crystal; space group; case; functional; remark; result
TmZn5; P63/mmc; -; ML-r²SCAN; 4f levels left out; predicted E_gap 0.0 eV
O3 Sc2; C2/m, No. 12; (201̄) face, from the bulk band edges; ML-r²SCAN; -; IP 7.2 eV
C20H25NO4; P1; -; ML-r²SCAN; -; clamped-ion permittivity ε∞ computed with the r2SCAN functional 2.6
B2SiS3; P-1; (01-1) surface, from the bulk band edges; ML-r2SCAN+rVV10; -; IP 5.4 eV
Co1 Rb3 Se3; Cmce, No. 64; -; ML-r2SCAN+rVV10; -; bulk modulus B 19 GPa
Cu1 F2 Nb1; P6₃/mmc, No. 194; -; ML-HSE06 with spin-orbit coupling; -; predicted E_gap 0.2 eV
Ba24 Cr7 Mo1 O48; Cm, No. 8; -; ML-r²SCAN; -; heat of formation -2.6 eV/atom
CdSnP2; P-4m2; (100) surface; ML-r²SCAN; -; surface formation energy 0.7 J m⁻²
Ba1 Rh2 Sb2; P4/nmm, No. 129; (201) face; ML-r²SCAN; -; work function φ 3.4 eV
YBiW2O9; C2/c; (110) surface; ML-r²SCAN; -; surface formation energy 0.6 J m⁻²
Nb1 Ni2 Zn3; P4/mmm, No. 123; -; ML-r²SCAN; -; modulus of rigidity 64 GPa
Ir1 Nb8; I4/mmm, No. 139; (001) face; ML-r²SCAN; -; work function φ 3.7 eV